ML-r2SCAN gives Ca₁₂Ge₃Ir₈Si₉ (Cmcm) a bulk elastic modulus of 85 GPa.
ML-r2SCAN gives ScTiNi4Ga2 (P-6m2) a bulk elastic modulus of 153 GPa.
ML-r2SCAN+U predicts that Sr3Co2TaO9 (C2) has a bulk elastic modulus of 152 GPa.
ML-r2SCAN gives B₂Ir₂Mn (P3̄m1) a bulk elastic modulus of 224 GPa.
ML-r2SCAN predicts that Mg₃Pr₂Sn₄ (P2₁/c) has a bulk elastic modulus of 55 GPa.
ML-r2SCAN gives BeHgSe₂ (I4̄2d) a bulk elastic modulus of 64 GPa.
ML-r2SCAN predicts that AgAuIn (Cmm2) has a bulk elastic modulus of 96 GPa.
ML-r2SCAN predicts that Pt₆Si₅ (P2₁/m) has a bulk elastic modulus of 194 GPa.